{"compound": "interface between W(110) and Pd2Si(10−11)", "method": "ML-r²SCAN+rVV10", "spacing [Å]": 1.91}
{"compound": "interface between K(110) and Y2SiO5(001)", "method": "ML-r²SCAN+rVV10", "spacing [Å]": 2.11}
{"compound": "Sr(111) on N-ended Ta2N(11−21) (ε-Fe2N structure)", "method": "ML-r²SCAN+rVV10", "spacing [Å]": 1.73}
{"compound": "interface between Cu3Au(111) and NaCl(110)", "method": "ML-r²SCAN+rVV10", "spacing [Å]": 2.67}
{"compound": "interface between TiAl(101) and LaB6(111)", "method": "ML-r²SCAN+rVV10", "spacing [Å]": 1.73}
{"compound": "interface between Ir(001) and Si-terminated RuSi(111)", "method": "ML-r²SCAN+rVV10", "spacing [Å]": 1.60}
{"compound": "Zn(0001) on La2SiO5(−101) (X1 oxyorthosilicate structure)", "method": "ML-r²SCAN+rVV10", "spacing [Å]": 2.30}
{"compound": "interface between In(101) and LiTaO3(10−10)", "method": "ML-r²SCAN+rVV10", "spacing [Å]": 2.18}
{"compound": "interface between Na(110) and Li3PO4(010)", "method": "ML-r²SCAN+rVV10", "spacing [Å]": 2.60}
{"compound": "interface between Au(111) and Ti-terminated Ti2SC(0001)", "method": "ML-r²SCAN+rVV10", "spacing [Å]": 2.27}
{"compound": "Cr(110) on BaWO4(001) (scheelite structure)", "method": "ML-r²SCAN+rVV10", "spacing [Å]": 1.37}
{"compound": "Al(001) on ZrO2(001) (baddeleyite structure)", "method": "ML-r²SCAN+rVV10", "spacing [Å]": 1.50}
{"compound": "interface between Co(0001) and Al-terminated Ti2AlC(0001)", "method": "ML-r²SCAN+rVV10", "spacing [Å]": 2.03}
{"compound": "interface between Al(001) and Al-terminated Nb2AlC(0001)", "method": "ML-r²SCAN+rVV10", "spacing [Å]": 2.22}
{"compound": "interface between Na(110) and TiO2-terminated SrTiO3(001)", "method": "ML-r²SCAN+rVV10", "spacing [Å]": 1.63}
{"compound": "interface between Ta(110) and HfSiO4(101)", "method": "ML-r²SCAN+rVV10", "spacing [Å]": 2.14}
{"compound": "interface between Os(0001) and Ta2O5(111)", "method": "ML-r²SCAN+rVV10", "spacing [Å]": 1.94}
{"compound": "Sc(0001) on RuO2(110) (rutile structure)", "method": "ML-r²SCAN+rVV10", "spacing [Å]": 0.88}
{"compound": "interface between Ir(111) and Si-terminated V3Si(111)", "method": "ML-r²SCAN+rVV10", "spacing [Å]": 1.63}
{"compound": "interface between Pd(111) and TaB(111)", "method": "ML-r²SCAN+rVV10", "spacing [Å]": 1.84}
{"compound": "interface between Pt(001) and ε-TaN-structured TaN(10−11)", "method": "ML-r²SCAN+rVV10", "spacing [Å]": 1.52}
{"compound": "Ti(0001) on NaTaO3(010) (orthorhombic perovskite structure)", "method": "ML-r²SCAN+rVV10", "spacing [Å]": 1.52}
{"compound": "interface between Pd(001) and PtSi(111)", "method": "ML-r²SCAN+rVV10", "spacing [Å]": 1.48}
{"compound": "interface between Fe(110) and ZnO(10−10)", "method": "ML-r²SCAN+rVV10", "spacing [Å]": 1.83}
{"compound": "interface between Cu(111) and Mo-terminated MoB2(0001)", "method": "ML-r²SCAN+rVV10", "spacing [Å]": 2.22}
{"compound": "interface between CuPd(110) and diamond-structured C(111)", "method": "ML-r²SCAN+rVV10", "spacing [Å]": 1.96}
{"compound": "interface between Y(0001) and KCl(001)", "method": "ML-r²SCAN+rVV10", "spacing [Å]": 3.08}
{"compound": "interface between In(101) and Mo2B(101)", "method": "ML-r²SCAN+rVV10", "spacing [Å]": 1.88}
{"compound": "In(101) on TiAl-ended Ti3AlN(001) (antiperovskite structure)", "method": "ML-r²SCAN+rVV10", "spacing [Å]": 2.34}
{"compound": "Be(0001) on S-ended Ti2SC(0001) (211 MAX structure)", "method": "ML-r²SCAN+rVV10", "spacing [Å]": 2.14}
{"compound": "Ni(001) on Re-ended ReB2(0001) (rhenium diboride structure)", "method": "ML-r²SCAN+rVV10", "spacing [Å]": 2.00}
{"compound": "interface between Y(0001) and 4H-structured SiC(11−20)", "method": "ML-r²SCAN+rVV10", "spacing [Å]": 1.91}